## amorphous germanium-arsenic-tellurium (34 at.% Ge, 58 at.% As and 8 at.% Te)
ML-r2SCAN+D3 results
remark: a learned potential made the glass
formation energy E$_{f}$: 0.0 eV atom⁻¹

## Br$_{6}$HgMnNa$_{2}$ in P$\bar{1}$, No. 2
ML-r2SCAN+U+rVV10 results
m$_{h}$: 2.2 m_e

## a-Hf-Nb-Si-O (cation ratio Hf:Nb:Si = 59:35:6)
ML-r2SCAN+rVV10 results
remark: a learned potential made the glass
Young modulus: 113 GPa

## C14H14Cl4O in C2/c
ML-HSE06 results
high-frequency relative permittivity: 2.7

## CuHgMn$_{2}$O$_{6}$ in P1, No. 1
ML-r2SCAN+U results
estimated band gap: 0.8 eV

## a-(Hf$_{0.63}$Zr$_{0.19}$Ge$_{0.18}$)O$_{2}$
ML-r2SCAN+rVV10 results
remark: a learned potential made the glass
mass per unit volume: 7.8 g/cc

## CdTe(110) (F$\bar{4}$3m)/NiF$_{2}$(100) (P4$_{2}$/mnm) junction
ML-r2SCAN+rVV10 results
remark: this method failed a lab check
W$_{sep}$: 0.5 J/m²

## interface of Zn$_{0.0625}$Cd$_{0.9375}$Se with InAs$_{0.125}$P$_{0.875}$, strained to Zn$_{0.125}$Cd$_{0.875}$Se (001)
ML-HSE06 + SOC results
remark: this method failed a lab check
valence band offset (Zn$_{0.0625}$Cd$_{0.9375}$Se relative to InAs$_{0.125}$P$_{0.875}$): -0.5 eV

## C$_{32}$V$_{31}$Y(2 2 1) surface in Pm$\bar{3}$m, No. 221
ML-r²SCAN results
surface energy: 1.8 J/m²

## SrRuO$_{3}$(100) (Pnma) deposited on CaO(100) (Fm$\bar{3}$m), lattice match 2
ML-r2SCAN+rVV10 with HSE06 band edges results
remark: this method failed a lab check
Schottky barrier Φ$_{n}$: 3.3 eV

## Ru in Pm$\bar{3}$n, No. 223, W in dilute solid solution
ML-r²SCAN results
dissolution energy from the elemental solute: -0.3 eV

## Te in R$\bar{3}$, No. 148, substitutional Nb impurity ($\mathrm{Nb_{Te}}$), under the most favorable growth conditions for the defect
ML-r2SCAN+rVV10 with HSE06 band edges results
remark: further charges may be stable
formation energy (E$_{F}$ = E$_{g}$/2): 2.6 eV

## CCu$_{2}$Y$_{13}$Zn$_{4}$ in Immm, No. 71
ML-r²SCAN results
estimated band gap: 0.0 eV

## As$_{2}$BiCs$_{5}$Si in P2$_{1}$/m, No. 11
ML-HSE06 results
estimated band gap: 0.9 eV

## amorphous S65Sc35 oxide
ML-r²SCAN results
remark: a learned potential made the glass
estimated E$_{gap}$ (incl. tail states): 4.1 eV

## Ba$_{3}$Ca$_{9}$Mg$_{8}$P$_{16}$ in P$\bar{4}$2m, No. 111
ML-r²SCAN results
estimated band gap: 0.1 eV

## a-Ta-Si-Zr-Al-O (cation ratio Ta:Si:Zr:Al = 54:23:15:8)
ML-r²SCAN results
remark: a learned potential made the glass
ε(0): 13

## CF$_{2}$Ru in P6$_{3}$/mmc, No. 194
ML-r²SCAN results
unscreened plasma frequency: 3.8 eV

## Ir$_{3}$La$_{4}$PdSn$_{2}$U$_{2}$ in P2$_{1}$/m, No. 11
ML-r²SCAN results
estimated band gap: 0.0 eV

## Al$_{12}$CuLa$_{4}$ in Im$\bar{3}$m, No. 229
ML-r²SCAN results
unscreened plasma frequency: 3.6 eV

## F$_{2}$GaSe$_{2}$Y in Pnnm, No. 58, Se on the F site ($\mathrm{Se_{F}}$)
ML-DD-RSH-CAM results
remark: further charges may be stable
(0/−1) charge transition level above the VBM: 1.8 eV

## CdGa$_{4}$HgS$_{8}$ in P$\bar{1}$, No. 2
ML-r2SCAN+rVV10 results
isotope-pure κ$_{ph}$ at T = 300 K, averaged over directions (BTE, r2SCAN): 1.7 W/m·K

## I41/amd YSi2(103) on Fm-3m CeO2(110)
ML-r2SCAN+rVV10 results
remark: this method failed a lab check
W$_{sep}$: 1.8 J/m²

## CrNiP$_{2}$ in P6$_{3}$/mmc, No. 194
ML-r²SCAN results
G: 99 GPa